Values estimated by a neural network for materials that may not exist (not simulated directly):

According to ML-r²SCAN, the (0001) surface of Ti4Al2C3 in P-3m1 has an E_vac − E_F of 4.25 eV.
At the ML-r²SCAN level, the (0001) surface plane of Sb3Ta2Mo2Si2N10 in P-3m1, No. 164 shows an E_vac − E_F of 4.26 eV.